These calculated values have been blurred a little, so none is exact.

Checked the approximate DFT-HSE06 binding energy (positive if they attract) (between neutral defects) for the H_i-V_F associate in fluorite calcium fluoride (remark: the atom fills the vacancy) and got 4.32 eV.
Our approximate DFT-HSE06 estimate of the binding energy (positive if they attract) (between neutral defects) for Mg on Hf's site next to Mg on Hf's site in HfO2 (Pca21) (remark: the host may rearrange around Mg_Hf–Mg_Hf(0); the host may rearrange around Mg_Hf(0)) is 1.55 eV.
We consider the Sn_In-C_As associate in CuAu-I ordered InGaAs2 (an ordered alloy), for which the approximate DFT-HSE06 binding energy (positive if they attract) (between neutral defects) is 1.5 eV.
For the binding energy (positive if they attract) (between neutral defects) of the V_O-N_O associate in hexagonal lanthanum oxide (#164) (remark: a level of N_O–v_O may be missing), approximate DFT-HSE06 yields 2.1 eV.
The short answer is that the approximate DFT-HSE06 binding energy (positive if they attract) (between neutral defects) for the Ti_Mo-F_S associate in molybdenite (molybdenum disulfide) (#194) is 1.8 eV.
